Estimates for ideal, clean interfaces

ML-r²SCAN+rVV10 predicts that Pb(001)/PdCoO₂(01−12) (delafossite type) (remark: this method has passed no lab check, and failed one on pairs that react) has a work of separation of 1.23 J m-2.
ML-r²SCAN+rVV10 predicts that Pm-3m YPt3(110) on Pm-3n Mo3Si(110) has a work of separation of 5.46 J m-2.
ML-r²SCAN+rVV10 gives Fd-3m HfMo2(110) on Cc Cu2SiS3(010) (remark: this method failed a lab check: work of separation) a work of separation of 3.4 J m-2.
ML-r²SCAN+rVV10 predicts that Cd(0001)/V₂O₅(001) (shcherbinaite type) (remark: this method failed a lab check: a work of adhesion's change between two substrates) has a work of separation of 0.63 J m-2.
ML-r²SCAN+rVV10 gives the bcc Mo(110)/cubic Si(111) interface (remark: this method failed a lab check: work of separation) a work of separation of 3.82 J m-2.
ML-r²SCAN+rVV10 predicts that Cmcm ZrSi(111) on Cmcm V2B3(010) has a work of separation of 3.54 J m-2.
ML-r²SCAN+rVV10 gives Sb(0001)/NbC(001) (rock salt type) (remark: this method has passed no lab check, and failed one on pairs that react) a work of separation of 0.71 J m-2.
ML-r²SCAN+rVV10 predicts that the tetragonal SnO₂(100)/trigonal HfSe₂(0001) interface has a work of separation of 0.29 J m-2.